Surrogate-model predictions

tetragonal FeNi (001) grown on triclinic HfZrO4 (001) [baddeleyite (001)] by ML-predicted r2SCAN+rVV10 (remark: this method failed a lab check: work of separation) -> work of separation 1.86 J m⁻²
hexagonal Nb3Se4 (10-10) grown on monoclinic HfTe3 (001) by ML-predicted r2SCAN+rVV10 -> work of separation 0.99 J m⁻²
Im-3m Na(111) on R3m InSe(0001) by ML-predicted r2SCAN+rVV10 (remark: this method failed a lab check: work of separation) -> work of separation 0.54 J m⁻²
cubic Ca3SnO (110) grown on cubic PbTe (110) by ML-predicted r2SCAN+rVV10 -> work of separation 1.2 J m⁻²